formula  symmetry  method  C13 [GPa]
Sc4ZnO  Cmcm, #63  ML-r²SCAN  55
Ta4Nb3V9Mo16  C2/m, #12  ML-r²SCAN  169
GdNiAu  P-62m, #189  ML-r²SCAN  93
BaAu3Mg4  P4/mmm, #123  ML-r²SCAN  43
Ti2N2S  Immm, #71  ML-r²SCAN  82
BeZnGe2Sb4  I-42m  ML-r²SCAN  37
Sc5SnS4  I4/m  ML-r²SCAN  41
K4MnF6  R-3c, #167  ML-r²SCAN+U  24
Sc5Pt2Se6S3  P312  ML-r²SCAN+rVV10  50
Mn2Ti3V(SbO4)6  P1  ML-r²SCAN+U  82
FeCoCuPd  Pmmm, #47  ML-r²SCAN  150
ErGaSn  I4/mmm, #139  ML-r²SCAN  39
Y10Ge3Sb3  P-62m, #189  ML-r²SCAN  32
Zn2Cu4Sn4Ge2Au9  Cm  ML-r²SCAN  86
HoAuSi  Pnma, #62  ML-r²SCAN  71
Ta4BP  P4/mcc, #124  ML-r²SCAN  167